Every entry in this file is a machine-learned estimate of what the listed functional would return, not a calculated or measured result. Some random noise has been added.

At the ML-estimated HSE06 level, the total complex binding energy (summed formation energies of the neutral constituents minus that of the neutral cluster) for a dopant-vacancy complex of composition Mg2BiV in germanium is 4.3 eV.
Within the ML-estimated HSE06 approximation, the defect-defect binding energy for a single W interstitial directly beside one Mo atom in place of a host Ge atom in germanium (remark: all defects neutral) takes the value about 2.2 eV.
With ML-estimated HSE06, the defect-pair binding energy (all species neutral, positive for attraction) for Sn substituting for Si with Cu on a host lattice site as its nearest neighbour in silicon is about 0.1 eV.
For reference, the ML-estimated HSE06 defect-defect binding energy for the first-neighbour pair formed by substitutional Cd and the In-on-Ge substitution in Ge (remark: all defects neutral) is about 0.67 eV.
ML-estimated HSE06 | a single Li interstitial trapped by a complex of one vacancy and two Bi on adjoining lattice sites in silicon (remark: all defects neutral) | interstitial-to-cluster binding energy | 1.0 eV
Checked the ML-estimated HSE06 pair binding energy for the nearest-neighbour configuration of a monovacancy and Mn on a host lattice site in germanium (remark: all defects neutral) and got 1.3 eV.
Estimated neutral binding energy (referenced to the two isolated neutral defects, positive if pairing is favoured) for one Be atom in place of a host Si atom directly beside the H_Si substitutional defect in Si (Fd-3m) (ML-estimated HSE06): 2.0 eV.
When Nb substituting for Ge as a nearest neighbour of one Si atom in place of a host Ge atom in Ge (Fd-3m) is treated with ML-estimated HSE06, the pair stabilization energy (energy saved by combining two neutral defects into a neutral complex) is about 0.1 eV.
Method: ML-estimated HSE06; property: total binding energy (neutral cluster relative to all its separate neutral parts, positive if bound); structure: the Be2Zn2V cluster in germanium; value: 2.92 eV.
In this work, the pairwise binding energy for the F_i defect as a nearest neighbour of substitutional Fe on the Si site in Si (Fd-3m) (remark: all defects neutral) at the ML-estimated HSE06 level is 0.8 eV.
When the nearest-neighbour pair of the Br-on-Si substitution and As on the Si sublattice in SiGe is treated with ML-estimated HSE06, the neutral-state binding energy is about 0.2 eV.
For SiGe, ordered as zinc blende (the real alloy is random) with the Ta_Ge substitutional defect sitting right next to the Mg-on-Ge substitution, the ML-estimated HSE06 complex binding energy (sum of the two neutral formation energies minus that of the neutral pair) is 1.3 eV.
For a system consisting of the complex formed when Ni at an interstitial site joins a single In2V defect in germanium, the ML-estimated HSE06 capture energy (drop in energy on adding one neutral interstitial to the neutral cluster) is about 2.20 eV.
Within the ML-estimated HSE06 approximation, the neutral-interstitial binding energy for the vacancy-centred Zn3V cluster in Si after capturing C at an interstitial site takes the value 3.0 eV.
